Properties predicted by machine learning for real and hypothetical materials

[ML-r²SCAN+rVV10] melt-quenched amorphous 81HfO2–19WO3 (mol%) (remark: a learned potential made the glass): density = 8.50 g/cm³
[ML-r²SCAN+rVV10] melt-quenched amorphous 70WO3–30TiO2 (mol%) (remark: a learned potential made the glass): density = 5.08 g/cm³
[ML-r²SCAN+rVV10] melt-quenched amorphous 66HfO2–27.7ZrO2–6.4Sc2O3 (mol%) (remark: a learned potential made the glass): density = 7.88 g/cm³
[ML-r²SCAN+rVV10] melt-quenched amorphous 48.1K2O–51.9WO3 (mol%) (remark: a learned potential made the glass): density = 4.41 g/cm³
[ML-DFT (r2SCAN)] a-Fe84Si16 (remark: a learned potential made the glass): density = 7.16 g/cm³
[ML-r²SCAN+rVV10] melt-quenched amorphous La0.87Ti0.13O1.217N0.232 (remark: a learned potential made the glass): density = 5.98 g/cm³
[ML-r²SCAN+rVV10] amorphous As44Sb14Se42 (remark: a learned potential made the glass): density = 4.79 g/cm³
[ML-r²SCAN+rVV10] melt-quenched amorphous P0.77Si0.23O1.071N0.876 (remark: a learned potential made the glass): density = 2.79 g/cm³
[ML-DFT (r2SCAN)] a-W89Ti11 (remark: a learned potential made the glass): density = 16.58 g/cm³
[ML-r²SCAN+rVV10] amorphous Zn78Sn18Al4 oxide (remark: a learned potential made the glass): density = 5.78 g/cm³
[ML-DFT (r2SCAN)] a-W60Ir34Fe6 (remark: a learned potential made the glass): density = 16.65 g/cm³
[ML-r²SCAN+rVV10] melt-quenched amorphous Ag21Se79 (remark: a learned potential made the glass): density = 5.46 g/cm³
[ML-r²SCAN+rVV10] melt-quenched amorphous 42.1SnO2–40.9ZnO–10.5Ga2O3–6.4La2O3 (mol%) (remark: a learned potential made the glass): density = 6.10 g/cm³
[ML-r²SCAN+rVV10] amorphous Ge52Sn24Sb24 (remark: a learned potential made the glass): density = 5.87 g/cm³
[ML-r²SCAN+rVV10] melt-quenched amorphous 70.1Nb2O5–16.8Ta2O5–13.1ZrO2 (mol%) (remark: a learned potential made the glass): density = 4.80 g/cm³
[ML-r²SCAN+rVV10] melt-quenched amorphous In21Te48Se16S15 (remark: a learned potential made the glass): density = 5.37 g/cm³
[ML-r²SCAN+rVV10] melt-quenched amorphous 37.4Al2O3–25.2In2O3–37.4ZrO2 (mol%) (remark: a learned potential made the glass): density = 4.95 g/cm³
[ML-r²SCAN+rVV10] melt-quenched amorphous 69.5ZnO–22Ga2O3–8.5HfO2 (mol%) (remark: a learned potential made the glass): density = 5.79 g/cm³
[ML-r²SCAN+rVV10] a-Sb18Ge15Al49Ag18 (remark: a learned potential made the glass): density = 5.40 g/cm³
[ML-DFT (r2SCAN)] a-Co65B31Cr4 (remark: a learned potential made the glass): density = 7.95 g/cm³
[ML-r²SCAN+rVV10] melt-quenched amorphous P58Te23Se19 (remark: a learned potential made the glass): density = 3.92 g/cm³
[ML-r²SCAN+rVV10] amorphous Al63Fe37 oxynitride with 13% N (remark: a learned potential made the glass): density = 3.85 g/cm³
[ML-r²SCAN+rVV10] melt-quenched amorphous As18Ge5S66Te11 (remark: a learned potential made the glass): density = 3.12 g/cm³
[ML-DFT (r2SCAN)] a-Hf33Fe43Cu24 (remark: a learned potential made the glass): density = 11.02 g/cm³